These calculated values have been blurred a little, so none is exact.

Modelling Al on Hf's site next to C on O's site in HfZrO4 (Pc, an ordered alloy) with approximate PBE0, one finds that the metastable transition level above valence band (+1/0) is about 3.11 eV.
The approximate hybrid DFT (HSE06) value of the transition level above valence band (+5/+2) for a substitutional Cl impurity at the O site complexed with an O interstitial in alpha-aluminium oxide (R-3c) (remark: Cl_O–O_i(+5) can rearrange into a lower defect; Cl_O–O_i(+5) has rearranged away from the named sites; Cl_O–O_i(+5) may not be converged) is about -0.13 eV.
For the segregation energy (from the interior of Ge) of Al in place of Ge or Si at the interface of Ge on Si0.25Ge0.75(001) (0.79×10¹⁴ per cm²) (remark: the alloy is an ordered stand-in), approximate DFT (r2SCAN) yields about 0.0 eV.
Entry for interfacial Si occupying Ga or In lattice sites in the In<sub>0.25</sub>Ga<sub>0.75</sub>As/GaAs(001) heterostructure (1.56×10¹⁴ per cm²): approximate DFT (r2SCAN) segregation energy (from the interior of In0.25Ga0.75As) = 0.0 eV.
Entry for a substitutional Bi impurity complexed with a substitutional S impurity in diamond-cubic germanium: approximate hybrid DFT (HSE06) transition level below conduction band (+1/-1) = -0.23 eV.
Property: conduction offset (film less substrate); system: a cubic Li<sub>3</sub>NbO<sub>4</sub>(100)/orthorhombic Cs<sub>2</sub>S(001) heterostructure; approximate r2SCAN+rVV10 with HSE06 band edges value: -0.1 eV.
Property: migration barrier (in all three dimensions); system: migration of the Cl interstitial in rhombohedral lithium metatantalate (LiTaO<sub>3</sub>) (R3c, rhombohedral, singly positive); approximate hybrid DFT (HSE06) value: about 1.3 eV.
When B in place of Ge or Si at the interface of Si0.75Ge0.25 on Si(110) (1.19×10¹⁴ per cm²) (remark: the alloy is an ordered stand-in) is treated with approximate DFT (r2SCAN), the segregation energy (from the interior of Si) is -0.18 eV.
With the approximate r2SCAN (VASP, on a learned potential's structure, cutoff ev: 450, mesh ang: 32, semicore: True) functional, the segregation energy per defect for a Σ5(210) grain boundary in Rh with O in hole 1 works out to -1.54 eV.
For substitutional Se on the As site at the In<sub>0.25</sub>Ga<sub>0.75</sub>As/GaAs(001) interface (1.56×10¹⁴ per cm²), the energy relative to the main interface site (in place of As, in the interior of In0.25Ga0.75As) at the approximate hybrid DFT (HSE06) level of theory is -0.1 eV.
Property: segregation energy (from the interior of In0.5Ga0.5P); system: Sc_Al, Sc_Ga or Sc_In at the In<sub>0.5</sub>Al<sub>0.5</sub>P/In<sub>0.5</sub>Ga<sub>0.5</sub>P(001) interface (0.78×10¹⁴ per cm²); approximate DFT (r2SCAN) value: about -0.01 eV.
Our approximate r2SCAN+rVV10 with HSE06 band edges estimate of the conduction offset (film less substrate) for a cubic MnSe(100)/orthorhombic GeSe(001) heterostructure is about 1.1 eV.
Applied to a substitutional In impurity complexed with an O interstitial defect in diamond cubic elemental silicon, approximate hybrid DFT (HSE06) gives the transition level below conduction band (+1/0) as 1.8 eV.
In approximate r2SCAN+rVV10 with HSE06 band edges, the hole barrier from the lower sheet into the upper associated with WSTe on MoSeS (remark: unreliable, as it has next to no gap; this method failed a lab check: barrier for holes) is about -1.86 eV.
